Surrogate-model predictions

a P-3m1 praseodymium(III) oxide (0001)/Cmc21 Ag2GeS3(010) junction was studied in ML-predicted r2SCAN+rVV10, where its work of separation (WoS) equals 1.04 J/m2.
a R-3 La4Ti3O12(01-12)/R-3m Ba3P2O8(0001) junction was studied in ML-predicted r2SCAN+rVV10, where its work of separation (WoS) equals 1.23 J/m2.